ML-r²SCAN+rVV10, from the Fermi surface predicts that Ta3Nb8O13F13 (space group C2/m) has a mean plasma frequency of 1.26 eV.